Properties predicted by machine learning for real and hypothetical materials (not calculations).

When Gd2Cu7Ge4 (P3m1, #156) is calculated with ML-r²SCAN, the shear modulus is 53 GPa.

We ran ML-r²SCAN on a Cr3Ge contact to InGaAs2(001) and found that its interface energy is 1.66 J/m².

We ran ML-r2SCAN+rVV10 on FrKRb2Te2 (P1) and found that its formation energy is -1.18 eV/atom.

We ran ML-r²SCAN on NaRbSn2P2 (P21/m, #11) and found that its bulk modulus is 25.0 GPa.

We ran ML-r2SCAN+rVV10 with HSE06 band edges on C2/m In2Ge2O7(010) on P63mc CdBr2(0001) [4H polytype] and found that its valence offset (film less substrate) is 0.32 eV.

When the (001) surface of MgSi5C4N2 (P-4m2) is calculated with ML-r²SCAN, the surface energy is 2.32 J/m2.

When GdNiB5O10 (P21/c, #14) is calculated with ML-r2SCAN+U and HSE06, the static dielectric constant is 8.4.

When Pmn21 Cu2ZnSiS4(010) on R-3m BaSiF6(10-10) is calculated with ML-r2SCAN+rVV10 with HSE06 band edges, the valence offset (film less substrate) is 4.95 eV.

When the (100) surface of AuRhF6 (C2/m) (from the bulk band edges) is calculated with ML-r²SCAN, the ionization potential is 7.79 eV.

We ran ML-HSE06 with spin-orbit coupling where it matters, over all directions on TlGa26As27 (F-43m, #216) and found that its electron effective mass is 0.065 m_e.

When MnSn2O2Br2 (C2/m, #12) is calculated with ML-r2SCAN+U, the hole mass is 1.48 m_e.

We ran ML-RPBE on a (0001) slab of LaPt6Ga4 (P-6m2, #187) and found that its adsorption energy of S by RPBE is -1.43 eV.

When a Ni2Ge contact to 4H-SiC(000-1) is calculated with ML-r²SCAN, the interface energy is 1.42 J/m².

When YIn (Pm-3m, #221) is calculated with ML-r²SCAN, the resistivity at 300 K is 28.7 μΩ cm.

When a N substitutional on O (N_O) in BVO (I41/amd, #141) is calculated with ML-r2SCAN with HSE06 band edges (remark: further charges may be stable), the transition level above valence band (+1/0) is 0.77 eV.

When Sc2IrSi3 (Amm2, #38) is calculated with ML-r²SCAN, the formation energy is -0.87 eV/atom.

We ran ML-r2SCAN with HSE06 band edges on C vacancy in CsCO2 (I-42d) (remark: further charges may be stable) and found that its transition level above valence band (+1/0) is 1.26 eV.

When a Fe contact to diamond(111) is calculated with ML-r²SCAN, the interface energy is 5.07 J/m².

We ran ML-r2SCAN+U on GaAl2VO6 (P21, #4) and found that its electron effective mass is 12.8 m_e.

When Sr2La2Pd3Rh4Au3 (R3m) is calculated with ML-r²SCAN, the shear modulus is 37.9 GPa.

We ran ML-r2SCAN+rVV10 with HSE06 band edges on the tetragonal LaOCl(001)/rhombohedral KTbS2(10-14) heterointerface (remark: 4f levels left out) and found that its valence offset (film less substrate) is -2.12 eV.

We ran ML-r2SCAN+rVV10 on SbSCl9 (R-3m) and found that its hole mass is 5.1 m_e.

When a Cu(111) coating on CdF2(110) is calculated with ML-r2SCAN+rVV10 with HSE06 band edges, the electron barrier is 0.92 eV.

When amorphous AlNO4 on monolayer MoS2 is calculated with ML-r2SCAN with hybrid band edges (remark: a learned potential made the glass; this method failed a lab check), the electron barrier is 1.75 eV.